# Learned estimates of DFT results for materials that may not exist

When Ga(010) on Sc2Si2O7(110) (thortveitite structure) is calculated with ML-r²SCAN+rVV10 (remark: this method failed a lab check), the interfacial work of separation is 0.5 J m⁻².
We ran ML-RPBE on TiLuO (001) (P4/nmm) and found that its RPBE adsorption energy of N is -0.9 eV.
When TaRu on an InAs(001) substrate is calculated with ML-r2SCAN, the energy per unit interface area is 0.5 J m⁻².
We ran ML-r²SCAN with HSE06's shift on amorphous Hf62Y22Si16 oxide (remark: a learned potential made the glass; this method failed a lab check) and found that its estimated optical band gap (Tauc) is 5.7 eV.
We ran ML-r²SCAN+rVV10 on GaS monolayer/As(0001) and found that its unrelaxed W_sep is 0.2 J m⁻².
When In2Ge2O7(110) [C2/m]/BN(0001) [P6_3/mmc], lattice match 2 is calculated with ML-r²SCAN+rVV10 (remark: this method failed a lab check), the interfacial work of separation is 0.3 J m⁻².
When Ru4Y3Ge13 (Pm-3n) is calculated with ML-r2SCAN, the heat of formation is -0.4 eV per atom.
We ran ML-r²SCAN+rVV10 on Bi4Ga2La3Te15As3 (R3m) (evaluated at temperature T = 300 K) and found that its isotopically pure lattice thermal conductivity is 0.7 W m⁻¹ K⁻¹.
We ran ML-r2SCAN on SrMgS2 (R-3m) and found that its electron effective mass is 0.5 m_e.
We ran ML-r²SCAN+rVV10 with HSE06 band edges on SrPd2(111) [Fd-3m] on a CaCO3(10-11) [R-3c] substrate (remark: this method failed a lab check) and found that its n-type barrier height is 2.2 eV.
When amorphous Al70Y22Hf8 oxide is calculated with ML-r²SCAN+rVV10 (remark: a learned potential made the glass), the density (d) is 4.3 g/cc.
We ran ML-PBEsol on Mn14GeB7Pd2 (Pnnm) and found that its intrinsic resistivity at 300 K is 116 μΩ cm.